{"formula": "ThMg2In2Si8O23", "sg": "C2/m, no. 12", "xc": "ML-DFT-r2SCAN", "mean electron effective mass [m_e]": 0.56}
{"formula": "ZnSnPtICl7", "sg": "P3m1, no. 156", "xc": "ML-r2SCAN+rVV10", "mean electron effective mass [m_e]": 2.05}